Estimated by a model fitted to DFT

| compound | symmetry | case | theory | remark | ε(−1/−2) − E$_v$ [eV] |
|---|---|---|---|---|---|
| 4H-carborundum | P6$_3$mc, hexagonal | $\mathrm{Te_{C}}$–$\mathrm{V_{Si}}$ complex | estimated HSE | shallow levels aren't counted | 2.64 |